Estimates from a network trained on simulations for known or invented materials

With ML-r2SCAN shifted to the HSE06 gap, we obtain for Ca<sub>2</sub>CuO<sub>2</sub>Br (space group R-3m) a refractive index n (λ = 589 nm) of 1.96.
With ML-r2SCAN+U, we obtain for the calcium cobalt ruthenium oxide Ca<sub>3</sub>CoRuO<sub>6</sub> (space group C2/c) a DOS effective mass m*<sub>DOS</sub> (holes) of 6.7 m_0.
Calculations on LaScCu4Te2 (space group Cccm) with ML-r2SCAN meta-GGA yield a 13 component of the elastic stiffness tensor in Voigt notation of 50 GPa.
With ML-r2SCAN+rVV10, we obtain for BaRa3Ag3As3SeS15 (space group Cm) (at 300 K) a lattice heat conductivity of 0.43 W/mK.
With ML-r2SCAN+rVV10 shifted to the HSE06 gap, we obtain for the sodium barium aluminum phosphide Na<sub>3</sub>Ba<sub>3</sub>AlP<sub>4</sub> (space group P6<sub>3</sub>mc) a direct absorption edge (α = 10 μm⁻¹) of 2.52 eV.
Calculations on the cadmium aluminum selenide Cd<sub>2</sub>Al<sub>2</sub>Se<sub>5</sub> (space group P-3m1) with ML-r2SCAN+rVV10 shifted to the HSE06 gap yield a n<sub>⊥c</sub> (λ = 589 nm) of 2.70.
Calculations on Zn0.4375Cd0.5625Se/In0.75Al0.25As0.5625P0.4375 on Zn0.4375Cd0.5625Se(001) with ML-HSE06+SOC yield a predicted energy gap of the first layer of 1.67 eV.
Calculations on ordered YTe<sub>0.5</sub>Se<sub>2.5</sub> (space group Cmcm) with ML-r2SCAN+D4 yield a theoretical density of 5.09 g/cm3.
Calculations on K2B2S7 (space group C2/c) (at 300 K) with ML-r2SCAN+rVV10 yield a percentage contribution of four-phonon processes to the scattering of heat-carrying phonons of 12.6.
With ML-r2SCAN meta-GGA, we obtain for Ba2NbN3 (space group C2/c) a m<sub>e</sub>* along c of 0.96 m_0.
Calculations on CePd3Ga2 (space group Pnma, #62) with ML-r2SCAN meta-GGA yield a Re ε<sub>r</sub> at 633 nm wavelength of -2.8.
With ML-r2SCAN meta-GGA, we obtain for Ca<sub>12</sub>Ge<sub>9</sub>Mo<sub>2</sub>Au<sub>16</sub> (space group I4/mmm) an absorptive part ε<sub>2</sub> of the complex permittivity for 633 nm light of 17.1.